{"compound": "La4Zr12Ti5Nb15", "space_group": "I4/m", "method": "ML-PBEsol", "room-temperature resistivity [μΩ cm]": 163}
{"compound": "amorphous In2O3–MgO–SnO2 (44.9 mol% In2O3, 46.4 mol% MgO, 8.7 mol% SnO2)", "method": "ML-r2SCAN+rVV10", "remark": "a learned potential made the glass", "elastic modulus [GPa]": 115}
{"compound": "NaPtAsS2", "space_group": "P21", "method": "ML-r2SCAN, over all directions", "electron effective mass [m₀]": 0.64}
{"compound": "Ni2In2Ga", "space_group": "Immm", "system": "(211) surface", "method": "an ML model of the study of adsorption in HSE06 (starting from r2SCAN's structures)", "adsorption energy E_ads of O at the HSE06 level [eV]": 0.65}
{"compound": "SrSnxTi1−xO3 (x = 0.5)/SrSnxTi1−xO3 (x = 0.25) heterojunction, (001) orientation, at the in-plane lattice constant of SrTiO3", "method": "an ML model of a dielectric-dependent hybrid + spin-orbit coupling", "remark": "this method failed a lab check", "conduction band offset (second layer relative to the first layer) [eV]": -1.20}
{"compound": "ZrPd7Sn2", "space_group": "I4/mmm", "method": "ML-r2SCAN", "K_0 [GPa]": 149}
{"compound": "Cs5SrZrH2F9", "space_group": "P63mc", "method": "ML-HSE06", "electronic part of the relative permittivity (ε_el)": 2.27}
{"compound": "β-Ga2O3(010) with a Ta2C overlayer", "method": "ML-r2SCAN", "specific interfacial energy [J/m²]": 0.96}
{"compound": "amorphous As37Se57S6 (at.%)", "method": "ML-r2SCAN+rVV10", "remark": "a learned potential made the glass", "energy of formation [eV/atom]": -0.02}
{"compound": "TlRuSe2", "space_group": "I-4m2", "method": "ML-r2SCAN+rVV10", "modulus of rigidity [GPa]": 19.0}
{"compound": "TiSn7", "space_group": "P4/mmm", "system": "(101) surface", "method": "ML-r2SCAN+rVV10", "surface energy per unit area [J/m²]": 0.65}
{"compound": "K5Y2Si4O13F", "space_group": "P2_1/m", "system": "Sr incorporated on the F sublattice", "method": "ML-HSE06", "remark": "further charges may be stable", "(0/-) thermodynamic transition level above the valence band edge [eV]": 5.16}
{"compound": "Al0.4375Ga0.5625As0.6875P0.3125/Cd0.75Mg0.25S0.5Se0.5 on GaAs(001)", "method": "ML-HSE06 + spin-orbit coupling", "remark": "this method failed a lab check", "conduction band offset (second layer relative to the first layer) [eV]": -0.76}
{"compound": "Rb3Ru2H9", "space_group": "P6_3/mmc", "method": "ML-r2SCAN", "electron effective mass [m₀]": 3.8}
{"compound": "C12H6CdF2N2O4", "space_group": "C2/c", "method": "ML-r2SCAN+rVV10", "estimated band-gap energy [eV]": 3.42}
{"compound": "Pt6B", "space_group": "C2/c", "system": "(13-3) surface", "method": "ML-r2SCAN", "work function [eV]": 5.62}